Formula  Symmetry  Theory  Remark  Result
RhCu2Mg6  P-3m1, trigonal  ML-r²SCAN  -  reflectance at a wavelength of 550 nm 68.3 %
CaBiO2F  P4/nmm, tetragonal  ML-r²SCAN+rVV10  -  E_CB2 − E_CB1 0.43 eV
Ni(001) on MgTiO3(0001) (ilmenite structure)  -  ML-r²SCAN+rVV10  this method failed a lab check  work of adhesion (capped at twice the metal surface energy) 1.15 J m⁻²
CuZr(BO3)2  P-1, triclinic  ML-HSE  -  estimated min. direct gap 4.11 eV